Rough figures, taken from calculations and perturbed at random.

The lowest energy found at a separation of 4.47 Å relative to the nearest-neighbor pair (charge state -1) obtained with approximate r2SCAN meta-GGA for the N_O–Si_Hf pair in hafnia (Pca2_1) is 0.3 eV.
When S on C's site next to Sn on C's site in C (Fd-3m) is treated with approximate r2SCAN meta-GGA, the lowest energy found at a separation of 2.95 Å relative to the nearest-neighbor pair (charge state +2) is -1.2 eV.
Q: What is the approximate r2SCAN meta-GGA lowest energy found at a separation of 3.74 Å relative to the nearest-neighbor pair (charge state +2) for the Zn_Ga–Va_N pair in wurtzite gallium nitride? A: 0.98 eV.
Method: approximate r2SCAN meta-GGA; property: lowest energy found at a separation of 4.56 Å relative to the nearest-neighbor pair (charge state -4); structure: the Mg_Zr–Sr_Zr pair in monoclinic zirconium dioxide (P2_1/c); value: 0.0 eV.
We consider C on N's site next to Ca on Ga's site in wurtzite GaN (P63mc), for which the approximate r2SCAN meta-GGA lowest energy found at a separation of 4.54 Å relative to the nearest-neighbor pair (charge state -2) is -1.2 eV.
Within approximate r2SCAN meta-GGA, the lowest energy found at a separation of 4.44 Å relative to the nearest-neighbor pair (charge state 0) for the O_S–Se_S pair in molybdenite (molybdenum disulphide) (P6_3/mmc) comes to about 0.3 eV.
The lowest energy found at a separation of 3.23 Å relative to the nearest-neighbor pair (charge state +1) obtained with approximate r2SCAN meta-GGA for the B_Ga–S_N pair in wurtzite gallium nitride is 1.07 eV.
With the approximate r2SCAN meta-GGA functional, the lowest energy found at a separation of 5.67 Å relative to the nearest-neighbor pair (charge state +2) for the S_As–Te_As pair in zinc-blende gallium arsenide works out to -0.24 eV.
The value we adopt for the approximate r2SCAN meta-GGA lowest energy found at a separation of 4.74 Å relative to the nearest-neighbor pair (charge state +2) of the F_O–F_O pair in rhombohedral LAO (R-3c) is about -0.13 eV.
If you need the lowest energy found at a separation of 4.6 Å relative to the nearest-neighbor pair (charge state -3) for the C_O–Lu_Hf pair in monoclinic hafnia, approximate r2SCAN meta-GGA gives -0.34 eV.
Going by approximate r2SCAN meta-GGA, the lowest energy found at a separation of 4.81 Å relative to the nearest-neighbor pair (charge state 0) for the F_O–Y_Hf pair in ordered Hf0.5Zr0.5O2 (Pc, chemically ordered alloy) should be 0.45 eV.
Approximate r2SCAN meta-GGA puts the lowest energy found at a separation of 5.67 Å relative to the nearest-neighbor pair (charge state +2) for the S_As–Te_As pair in zinc-blende gallium arsenide at about -0.21 eV.
Within the approximate r2SCAN meta-GGA approximation, the lowest energy found at a separation of 4.6 Å relative to the nearest-neighbor pair (charge state +1) for P on Si's site next to Sn on Ge's site in zinc-blende SiGe (F-43m, an ordered alloy) (remark: P_Si–Sn_Ge(+1) can rearrange into a lower defect) takes the value about 0.40 eV.
Note on the As_C–Sn_C pair in carbon (Fd-3m) (remark: As_C–Sn_C(+1) may not be converged): lowest energy found at a separation of 2.95 Å relative to the nearest-neighbor pair (charge state +1) with approximate r2SCAN meta-GGA is about -3.19 eV.
Approximate r2SCAN meta-GGA puts the lowest energy found at a separation of 2.52 Å relative to the nearest-neighbor pair (charge state 0) for the Al_C–As_C pair in diamond (carbon) at about -1.43 eV.
For a system consisting of the In_Ga–Va_Ga pair in ZB gallium arsenide (remark: In_Ga–v_Ga can rearrange into a lower defect), the approximate r2SCAN meta-GGA lowest energy found at a separation of 5.67 Å relative to the nearest-neighbor pair (charge state -3) is 0.22 eV.
